Machine-learning estimates, not calculations

* P4/mmm NbIr(100)/F4̄3m GaAs(111)B interface: ML-r2SCAN+rVV10 (remark: this method failed a lab check: work of separation) interfacial work of separation 3.19 J/m2